Output of a DFT surrogate for real and hypothetical materials (not simulated directly).

At the ML-r2SCAN+SOC level, Rb$_3$Te$_8$ThY$_3$ (R-3m, No. 166) shows a spin splitting of the valence band of 0.0 meV.
According to ML-r2SCAN+SOC, HPaS$_2$ (R3m, No. 160) has a spin splitting of the valence band of 37.6 meV.
At the ML-r2SCAN+SOC level, Rb₂KAlH₆ (Fm-3m, no. 225) shows a spin splitting of the valence band of 0.0 meV.
According to ML-r2SCAN+SOC, Hf$_2$O$_5$Se$_2$Y$_2$ (I4/mmm, No. 139) has a spin splitting of the valence band of 0.0 meV.
At the ML-r2SCAN+SOC level, Ba$_4$Cl$_5$Sb (C2/m, No. 12) shows a spin splitting of the valence band of 0.0 meV.
At the ML-r2SCAN+SOC level, C6H4N2O (P21/c) shows a spin splitting of the valence band of 0.0 meV.
According to ML-r2SCAN+SOC, F$_4$Li$_2$Zn (Pbam, No. 55) has a spin splitting of the valence band of 0.0 meV.
According to ML-r2SCAN+SOC, Cl$_2$PdS (P-1, No. 2) has a spin splitting of the valence band of 0.0 meV.
According to ML-r2SCAN+SOC, GaO$_6$ScTe (P4$_2$nm, No. 102) has a spin splitting of the valence band of 0.0 meV.
According to ML-r2SCAN+SOC, AgF$_6$FeHg (P-31c, No. 163) has a spin splitting of the valence band of 0.0 meV.
At the ML-r2SCAN+SOC level, lanthanum niobate (P3, No. 143) shows a spin splitting of the valence band of 0.7 meV.
According to ML-r2SCAN+SOC, S12A7 (I-4, No. 82) has a spin splitting of the valence band of 0.0 meV.
At the ML-r2SCAN+SOC level, silicon diarsenide (Pbam, No. 55) shows a spin splitting of the valence band of 0.0 meV.
At the ML-r2SCAN+SOC level, AgCuI$_4$Rb$_2$ (Fddd, No. 70) shows a spin splitting of the valence band of 0.0 meV.
According to ML-r2SCAN+SOC, BiLi$_3$S$_2$Se$_4$Y$_2$ (Pc, No. 7) has a spin splitting of the valence band of 11.3 meV.
At the ML-r2SCAN+SOC level, BaSb2S4 (P21/c) shows a spin splitting of the valence band of 0.0 meV.
At the ML-r2SCAN+SOC level, Ba$_4$CuS$_6$Sn (P2$_1$/c, No. 14) shows a spin splitting of the valence band of 0.0 meV.
According to ML-r2SCAN+SOC, Ag$_3$H$_8$Hg$_2$Na (P-3m1, No. 164) has a spin splitting of the valence band of 0.0 meV.
At the ML-r2SCAN+SOC level, FLuS (C2/m, No. 12) shows a spin splitting of the valence band of 0.0 meV.
According to ML-r2SCAN+SOC, Al1 Bi2 Br1 F4 Se2 (P1̄, triclinic) has a spin splitting of the valence band of 0.0 meV.
According to ML-r2SCAN+SOC, B$_2$CaO$_6$Pt (P1, No. 1) has a spin splitting of the valence band of 58.9 meV.
At the ML-r2SCAN+SOC level, PbSeS (Pmn21) shows a spin splitting of the valence band of 21.6 meV.
According to ML-r2SCAN+SOC, S$_3$Si$_2$ (P-31m, No. 162) has a spin splitting of the valence band of 0.0 meV.
At the ML-r2SCAN+SOC level, Hf$_2$Pt$_4$Sb$_4$Ti (I-42m, No. 121) shows a spin splitting of the valence band of 4.4 meV.
At the ML-r2SCAN+SOC level, Ca3Sc2PdRh4O14 (C2) shows a spin splitting of the valence band of 14.3 meV.
At the ML-r2SCAN+SOC level, NbO$_8$Sc$_2$Ta (R-3m, No. 166) shows a spin splitting of the valence band of 0.0 meV.
At the ML-r2SCAN+SOC level, Ba3Ti4Ge2Se15 (P-6) shows a spin splitting of the valence band of 0.2 meV.
At the ML-r2SCAN+SOC level, CaILiTe (R3m, No. 160) shows a spin splitting of the valence band of 0.1 meV.
According to ML-r2SCAN+SOC, H$_2$KO$_9$P$_3$ (P2$_1$/c, No. 14) has a spin splitting of the valence band of 0.0 meV.
According to ML-r2SCAN+SOC, B22H42Si2 (P-1) has a spin splitting of the valence band of 0.0 meV.
According to ML-r2SCAN+SOC, Ca$_3$HLiP$_2$ (Pnma, No. 62) has a spin splitting of the valence band of 0.0 meV.
According to ML-r2SCAN+SOC, Sr2YPO6 (Fm-3m) has a spin splitting of the valence band of 0.0 meV.